Machine-learning estimates, not calculations

| crystal | method | W_sep [J m⁻²] |
|---|---|---|
| Pm-3m SrTl(110) on P-421c Pd4Se(001) | ML-estimated r2SCAN+rVV10 | 2.72 |
| ScNi2(100)/RuAl(100) junction | ML-estimated r2SCAN+rVV10 | 4.85 |